# Predictions of a model fitted to DFT for possibly hypothetical materials (not simulated directly)

ML-r2SCAN+rVV10 predicts that ML SnO supported on Ta(111) has an unrelaxed separation energy per unit area of 2.27 J m-2.
ML-r2SCAN gives the interface between Ca3Nb and Al2O3 (remark: a learned potential made the glass) an unrelaxed interfacial separation energy per unit area of 2.85 J m-2.
ML-r2SCAN with HSE06 band edges gives ZnS(001) contacted by WP2 (remark: this method failed a lab check) an electron Schottky barrier of 1.60 eV.
ML-r2SCAN gives BiNbO4 (P63) a hole eff. mass of 2.15 m_e.
ML-r2SCAN+rVV10 predicts that Pb(001) on CaWO4(112) (scheelite structure) (remark: this method failed a lab check) has a work of separation of 0.33 J m-2.
ML-r2SCAN+rVV10 gives triclinic Pd3TlRb3K8Br18 (#2) a predicted Eg of 1.28 eV.
ML-r2SCAN gives monoclinic Ir2La2O7 (#5) a Drude plasma frequency of 0.99 eV.
ML-HSE06 gives Nb incorporated on the Hf sublattice in monoclinic HfO2 (#14) (remark: further charges may be stable) a (0/-) charge transition level above the VBM of 4.37 eV.
ML-r2SCAN+rVV10 predicts that a TiAl(101)/B-terminated aluminium diboride-structured NbB2(0001) stack (remark: this method failed a lab check) has a work of separation of 4.67 J m-2.
ML-r2SCAN+rVV10 gives C2/c Y2GeO5(10-1) on P63mc ZnO(10-10) (remark: this method failed a lab check) a work of separation of 1.34 J m-2.
ML-r2SCAN with HSE06's shift gives glassy W0.64Ti0.24B0.12O2.58 (remark: a learned potential made the glass; this method failed a lab check) a predicted optical band gap (Tauc) of 4.05 eV.
ML-r2SCAN+rVV10 gives Rb2Cd7SnSe10 (C2/c) an incompressibility of 32.2 GPa.
ML-r2SCAN gives BaAgGe (P213) a formation energy of -0.48 eV atom⁻¹.
ML-r2SCAN+rVV10 predicts that monoclinic RuLa4Ge3 (#13) has a formation energy of -0.79 eV atom⁻¹.
ML-r2SCAN predicts that rhombohedral BiPt8Sr3 (#160) has a formation energy of -0.75 eV atom⁻¹.
ML-r2SCAN+rVV10 predicts that monoclinic Ce4Rb7KSb4Se16 (#9) has a predicted Eg of 0.84 eV.
ML-r2SCAN+rVV10 gives the neutral Ag vacancy in triclinic C15H13AgN8O3 (#2) (under silver-rich conditions) a formation energy E_f of 1.41 eV.
ML-r2SCAN+rVV10 predicts that glassy As0.36Se0.35Ge0.29 (remark: a learned potential made the glass) has an elastic modulus (E) of 27.5 GPa.
ML-HSE06 + SOC gives the AlGaAs (18.75% Al)/Si heterojunction grown on GaP(001) (remark: this method failed a lab check) a band offset CBM(Si) − CBM(Al0.1875Ga0.8125As) of -0.52 eV.
ML-r2SCAN with HSE06 band edges gives W on Nb's site in KNaLaNbO5 (P4/nmm) (in the growth that favours it most) (remark: further charges may be stable) a formation energy with the Fermi level at midgap of -1.46 eV.
ML-r2SCAN gives AlN(10-10) contacted by PdCu a γ_int of 2.19 J m-2.
ML-r2SCAN+rVV10 gives monoclinic Ti2BrSe3 (#6) a predicted Eg of 0.00 eV.
an ML model of the study of adsorption in HSE06+D4 (starting from r2SCAN's structures) gives a (2-1-11) slab of trigonal Ti2ScAgTe6 (#162) a ΔE_ads(CO) at the HSE06-D4 level of -0.84 eV.
ML-HSE06 predicts that amorphous Ti57S43 oxynitride with 37% N (remark: a learned potential made the glass) has a predicted energy gap including band tails of 2.61 eV.
ML-r2SCAN+rVV10 with HSE06 band edges predicts that an Al(001)/rock salt-structured NaCl(110) stack has an electron Schottky barrier of 2.66 eV.
ML-r2SCAN predicts that a (11-20) slab of hexagonal Co6CrV (#187) has a surface formation energy of 2.61 J m-2.
ML-r2SCAN predicts that a (31-2) slab of monoclinic AlScLa2S6 (#14) (from the bulk band edges) has an ionisation energy of 6.13 eV.
ML-r2SCAN+rVV10 gives 2L-Ta3SeBr7 (remark: this method failed a lab check) a work of separation of 0.253 J m-2.
ML-HSE06 predicts that Ni on Al's site in GaAl3N4 (Cm) (remark: further charges may be stable) has a (+/0) charge transition level above the VBM of 0.29 eV.
ML-r2SCAN+rVV10 gives Sr6MnVO2 (I4/mmm) a formation energy of -1.06 eV atom⁻¹.
ML-r2SCAN predicts that Ra2ScTa2F17 (P21/m) (at 300 K) has an isotope-pure lattice thermal conductivity (LTC) of 0.77 W m-1 K-1.
ML-r2SCAN predicts that tetragonal Sc2Nd2BaO7 (#136) has a conduction-band effective mass of 1.05 m_e.